Machine-learning estimates, not calculations

1. fcc Au, diffusion of Au-site P via Au vacancies: ML-estimated r²SCAN migration barrier 0.25 eV
2. BN [F-43m], Re migration by the vacancy mechanism, zinc-blende, on B's site, paired with a vacancy of B, charge +1: surrogate r²SCAN migration barrier 4.2 eV